Machine-learning estimates, not calculations

| formula | system | functional | remark | result |
|---|---|---|---|---|
| 4H-SiC | Cl–Sc complex (Clᵢ–Sc(Si)) | ML-estimated HSE06 | shallow levels aren't counted | transition level below conduction band (+1/0) 2.8 eV |
| ZnO | Cr–Cu complex (Crᵢ–Cu(Zn)) | estimated HSE06 | - | binding energy (positive if they attract) (Cu_Zn(0) + Cr_i(+1) → Cu_Zn–Cr_i(+1)) 0.93 eV |